Neural-network predictions for possibly hypothetical materials:

[ML-r2SCAN+rVV10] amorphous Zr54Al46 oxynitride with 11% N (remark: a learned potential made the glass): Young's modulus of elasticity = 149 GPa
[ML-r2SCAN+rVV10] LiI(110) (Fm-3m) deposited on HfS2(0001) (P-3m1) (remark: this method failed a lab check): work of separation (WoS) = 0.19 J m⁻²